Task: estimate the ML-DFT-r2SCAN result for monoclinic MgZn₃Pd₂Rh₆O₂₄ (#10).
Answer: formation energy -0.92 eV per atom

Q: What does ML-DD-RSH-CAM give for Te(In) in tetragonal In₂GeTe (#137) (remark: further charges may be stable)?
A: The transition level above valence band (0/-1) is 0.41 eV.

Q: What does ML-r2SCAN+rVV10 with HSE06 band edges give for Fm3̄m CaF₂(110) deposited on P6₃/mmc MoS₂(0001)?
A: The valence offset (film less substrate) is -3.24 eV.

Task: estimate the ML-DFT-HSE06 result for amorphous Si57Al38Ti5 oxynitride with 36% N (remark: a learned potential made the glass).
Answer: estimated gap with tail states 3.43 eV

Task: estimate the ML-DFT-r2SCAN result for hexagonal intermetallic BaMg₃Au₂ (#191).
Answer: plasma frequency 4.50 eV

Q: What does ML-r2SCAN+rVV10 give for a TiN(100) contact to single-layer Sb₂Te₃?
A: The unrelaxed work of separation is 0.70 J/m².

Q: What does ML-DFT-r2SCAN give for SrVMn2O7 (Ama2) (remark: without LO-TO splitting)?
A: The highest zone-center phonon is 879 cm⁻¹.

Q: What does ML-DFT-r2SCAN give for a-Al₂O₃-SiO₂ (molar ratio 38.9:61.1) (remark: a learned potential made the glass)?
A: The static dielectric constant is 6.06.

Q: What does ML-DFT-HSE06 give for triclinic MgPoF₆ (#2)?
A: The electronic permittivity is 2.34.

Task: estimate the ML model of the study of a defect (r2SCAN+rVV10, against HSE06's band edges) result for Au on Cd's site in Cd4Te3Se (Pmm2) (remark: further charges may be stable).
Answer: defect's formation energy in mid-gap, under the growth that favours it 0.86 eV

Task: estimate the ML-DFT-r2SCAN result for trigonal intermetallic CsY₂AgRh (#164).
Answer: shear modulus 10.0 GPa

Q: What does ML-r2SCAN+rVV10 give for a-Se₄₉Te₂₄Mo₁₈As₉ (remark: a learned potential made the glass)?
A: The Young's modulus is 23.6 GPa.

Q: What does ML-r2SCAN+rVV10 give for bilayer NiCl₂O₈ (remark: this method failed a lab check)?
A: The work of separation is 0.186 J/m².

Task: estimate the ML-DFT-r2SCAN result for the (010) surface of Ca2Ni (Pnma).
Answer: work function 2.79 eV

Task: estimate the ML-r2SCAN with HSE06 band edges result for Cl(O) in tetragonal aluminum vanadium tungsten oxide AlVW₂O₁₀ (#81) (under the most favorable growth conditions for the defect) (remark: further charges may be stable).
Answer: formation energy with Fermi level in mid gap 0.37 eV

Task: estimate the ML-r2SCAN with hybrid band edges result for amorphous Pr₀.₈Ti₀.₂O₁.₆ on a single-layer WS₂ substrate (remark: a learned potential made the glass; this method failed a lab check; 4f levels left out).
Answer: electron barrier 3.18 eV

Task: estimate the ML-r2SCAN with HSE06 band edges result for ZrH/4H-SiC(0001) (remark: this method failed a lab check).
Answer: electron barrier 0.94 eV

Q: What does ML-DFT-r2SCAN give for orthorhombic strontium niobium nitride Sr₅NbN₅ (#57) (remark: without LO-TO splitting)?
A: The highest zone-center phonon is 758 cm⁻¹.

Q: What does ML-DFT-r2SCAN give for monoclinic titanium vanadium indium oxide TiV₁₀In₃O₂₈ (#11)?
A: The electronic permittivity by r2SCAN is 5.68.

Q: What does ML-DFT-r2SCAN give for orthorhombic Mg₆Zr₂Zn₉Se₃S₁₆ (#44)?
A: The shear modulus is 26.7 GPa.

Q: What does ML-DFT-r2SCAN give for rhombohedral intermetallic Y₃Rh₄Ir (#166)?
A: The shear modulus is 43.3 GPa.

Task: estimate the ML-DFT-r2SCAN result for LaNiSi2 (Cmcm).
Answer: phonon-limited resistivity at 300 K 23.4 μΩ cm

Q: What does ML-r2SCAN with HSE06's shift give for a-HfO₂-Nb₂O₅-SiO₂ (molar ratio 70.1:13:16.9) (remark: a learned potential made the glass; this method failed a lab check)?
A: The estimated Tauc gap is 4.45 eV.

Q: What does ML-r2SCAN+rVV10 give for a monoclinic Sb₄O₅S(100) slab (#11)?
A: The surface energy is 0.23 J/m².

Q: What does an ML model of a dielectric-dependent hybrid+SOC give for the junction between Ba₀.₅Pb₀.₅HfO₃ and SrZr₀.₇₅Hf₀.₂₅O₃, strained to La₀.₅Bi₀.₅GaO₃ (001) (remark: this method failed a lab check)?
A: The electron barrier from the first layer into the second is 1.06 eV.

Q: What does ML-r2SCAN+rVV10 give for Ir(111) bonded to ZrN(001) (remark: this method failed a lab check)?
A: The work of separation is 3.91 J/m².

Q: What does ML-r2SCAN+rVV10 give for aurivilliusite (Hg₂OI) (for T = 300 K)?
A: The isotopically pure lattice thermal conductivity is 0.73 W/(m K).

Task: estimate the ML-r2SCAN+U result for a tetragonal V₂SbO₆(100) slab (#102) (from the bulk band edges).
Answer: ionization energy 6.37 eV

Task: estimate the ML-r2SCAN with hybrid band edges result for amorphous Be₂Ga₂O₅ on a 4H-SiC substrate (remark: a learned potential made the glass; this method failed a lab check).
Answer: electron barrier 0.01 eV

Task: estimate the ML-DFT-r2SCAN result for orthorhombic Bi₂SbAsPd₂O₁₂ (#51).
Answer: shear modulus 74 GPa

Task: estimate the ML-r2SCAN+U result for triclinic chromium cobalt tin fluoride Cr₄CoSn₂F₁₈ (#2).
Answer: electron effective mass 4.0 electron masses

Task: estimate the ML-r2SCAN with HSE06 band edges result for Al(C) in cubic magnesium carbide Mg₂C (#225) (remark: further charges may be stable).
Answer: transition level above valence band (0/-1) 1.09 eV